Values estimated by a neural network:

## orthorhombic BaCl2 (100) with an orthorhombic Ni2Ge (001) overlayer
ML-r²SCAN+rVV10 with HSE06 band edges results
remark: this method failed a lab check
n-type barrier height: 2.41 eV

## tetragonal SnO (001) with a fcc Al (110) overlayer
ML-r²SCAN+rVV10 with HSE06 band edges results
remark: this method failed a lab check
n-type barrier height: -0.17 eV

## orthorhombic Ca3VN3 (100) with an orthorhombic Zr3AlN (001) overlayer, lattice match 2
ML-r²SCAN+rVV10 with HSE06 band edges results
remark: this method failed a lab check
n-type barrier height: 0.76 eV

## tetragonal SnO2 (100) with a MAX-phase Ti2AlN (0001) overlayer, lattice match 2
ML-r²SCAN+rVV10 with HSE06 band edges results
remark: this method failed a lab check
n-type barrier height: -0.57 eV